Surrogate-model predictions

With ML-estimated r²SCAN+rVV10, we obtain for cubic LaNi2 (110) on hexagonal AlB2 (0001) an interface separation energy of 3.7 J/m².
Calculations on orthorhombic Gd3NbO7 (100) on cubic BaF2 (110) with ML-estimated r²SCAN+rVV10 yield an interface separation energy of 1.5 J/m².
Calculations on hexagonal BN (0001) on β-Ag2MoO4 (110) with ML-estimated r²SCAN+rVV10 yield an interface separation energy of 0.4 J/m².
With ML-estimated r²SCAN+rVV10, we obtain for cubic Yb (110) on tetragonal Ir3Si (101) an interface separation energy of 2.9 J/m².
Calculations on Ca(111) on TaN-ended TaN(0001) (ε-TaN structure) with ML-estimated r²SCAN+rVV10 (remark: this method has passed no lab check, and failed one on pairs that react) yield a work of interfacial separation per unit area of 3.3 J/m².
With ML-estimated r²SCAN+rVV10, we obtain for tetragonal Cs2HgO2 (110) on post-perovskite CaPtO3 (010) an interface separation energy of 1.4 J/m².
Calculations on tetragonal Pd4Se (001) on cubic PdCu3 (110) with ML-estimated r²SCAN+rVV10 yield an interface separation energy of 3.5 J/m².
With ML-estimated r²SCAN+rVV10, we obtain for P6/mmm LaCu2(10-11) on Pm-3m ScPd3(110) an interface separation energy of 3.4 J/m².
With ML-estimated r²SCAN+rVV10, we obtain for orthorhombic Ag2GeS3 (100) on cubic BeSe (111)A an interface separation energy of 0.4 J/m².
With ML-estimated r²SCAN+rVV10, we obtain for tetragonal CuGaS2 (110) on orthorhombic LaYO3 (100) an interface separation energy of 1.1 J/m².
Calculations on TiSi2 (111) (Fddd) on ZrSi2-type HfGe2 (001) with ML-estimated r²SCAN+rVV10 yield an interface separation energy of 1.8 J/m².
Calculations on fcc Ag (100) on trigonal CaI2 (0001) with ML-estimated r²SCAN+rVV10 (remark: this method failed a lab check: work of separation) yield an interface separation energy of 0.3 J/m².
Calculations on Pb (001) on an Al-terminated Ta2AlC (0001) substrate with ML-estimated r²SCAN+rVV10 (remark: this method has passed no lab check, and failed one on pairs that react) yield a work of interfacial separation per unit area of 1.5 J/m².
With ML-estimated r²SCAN+rVV10, we obtain for cubic BaZrO3 (100) on orthorhombic SrSnO3 (010) an interface separation energy of 2.8 J/m².
With ML-estimated r²SCAN+rVV10, we obtain for orthorhombic Cu2SnTe3 (101) on hexagonal Mg (0001) an interface separation energy of 0.9 J/m².
With ML-estimated r²SCAN+rVV10, we obtain for body-centered tetragonal In (101) on monoclinic Lu2WO6 (001) (remark: this method failed a lab check: work of separation) an interface separation energy of 0.8 J/m².
Calculations on P6/mmm ZrB2(11-20) on Fm-3m ScS(100) with ML-estimated r²SCAN+rVV10 yield an interface separation energy of 2.5 J/m².
With ML-estimated r²SCAN+rVV10, we obtain for P42/mnm RuO2(100) on Fm-3m InTe(111) an interface separation energy of 1.5 J/m².